A fitted model's guesses for real and hypothetical materials (not calculations).

compound & symmetry & functional & remark & top optical phonon [cm⁻¹] \\
\hline
Al10Si2O19 & Pm & ML-r2SCAN & without LO-TO splitting & 1126 \\
Sr6AgIn5 & Cmmm & ML-r2SCAN & without LO-TO splitting & 137 \\
ClHS₄Sb₂ & C2/m & ML-r2SCAN+rVV10 & without LO-TO splitting & 2501 \\
GdNbO₂₈Sn₂V₈ & P1̄ & ML-r2SCAN & without LO-TO splitting & 1040 \\
MgSnO3 & R-3 & ML-r2SCAN+rVV10 & without LO-TO splitting & 654 \\
SrAg2GeSeTe3 & P1 & ML-r2SCAN+rVV10 & without LO-TO splitting & 255 \\
CrMg₂MnSn₈ & P3m1 & ML-r2SCAN & without LO-TO splitting & 225 \\
GdSiTe₃ & R3̄ & ML-r2SCAN+rVV10 & without LO-TO splitting & 489 \\